At the ML-DFT (r2SCAN) level, crystalline WTiN2 on amorphous HfO2 (remark: a learned potential made the glass) shows a W_sep (unrelaxed) of 2.36 J/m^2.
According to ML-r2SCAN with HSE06 band edges, La on Sr's site in Sr2BiNbO6 [P21/c] (remark: further charges may be stable) has a trap level Et − Ev (1+/0) of 2.86 eV.
At the ML-DFT (r2SCAN) level, TiYZn2As2 [P63/mmc] shows a G-modulus of 49 GPa.
At the ML-r2SCAN+rVV10 with HSE06 band edges level, Ag(001) deposited on LiCl(001) shows a Schottky barrier Φn of 3.64 eV.
According to ML-r2SCAN+rVV10, 1L α-In2Se3 (octahedral In down) contacted by Ir(111) has a Wad (unrelaxed) of 1.65 J/m^2.
According to ML-r2SCAN+rVV10 with HSE06 band edges, 1L MoTe2 contacted by Ta(111) (remark: this method failed a lab check) has a Schottky barrier Φn of 0.63 eV.
At the ML-DFT (r2SCAN) level, LiAl4O5(OH)3 [Pm] shows an E_form of -2.62 eV atom⁻¹.
According to ML-r2SCAN+rVV10, a tetragonal TiAl3(101)/hexagonal BeO(0001)A junction (remark: this method failed a lab check) has an interfacial work of separation of 1.91 J/m^2.